Machine-learning estimates, not calculations

| Compound | Method | Remark | Work of separation [J/m²] |
|---|---|---|---|
| BaZnO2(01-12)/Ba2In2O5(100) stack | estimated r2SCAN+rVV10 | - | 2.11 |
| I4/mmm TiGa3(112) on P21212 Pd7Se4(100) | estimated r2SCAN+rVV10 | - | 2.7 |
| TaSb2(001)/CaGe2O5(10-1) stack | estimated r2SCAN+rVV10 | this method failed a lab check: work of separation | 2.21 |
| Ir2P(111)/InI(010) stack | estimated r2SCAN+rVV10 | this method failed a lab check: work of separation | 1.2 |
| YGe3(001)/Sc2C(0001) stack | estimated r2SCAN+rVV10 | - | 2.63 |
| YCu5(11-21)/HoRh(111) stack | estimated r2SCAN+rVV10 | - | 3.22 |
| PaAs(100)/YGe3(001) stack | estimated r2SCAN+rVV10 | - | 1.56 |
| hexagonal MoS2(0001)/SrCu2O2(100) stack | estimated r2SCAN+rVV10 | - | 0.69 |
| InTe(100)/LuNiSb(100) stack | estimated r2SCAN+rVV10 | this method failed a lab check: work of separation | 1.71 |
| Pt3Si(11-1)/TaIr3(111) stack | estimated r2SCAN+rVV10 | - | 4.8 |
| Pm-3m Pd3Sn(110) on I-42d CuAlS2(101) | estimated r2SCAN+rVV10 | this method failed a lab check: work of separation | 1.52 |
| Pm-3m ScPt3(100) on P6/mmm TiB2(10-12) | estimated r2SCAN+rVV10 | - | 4.67 |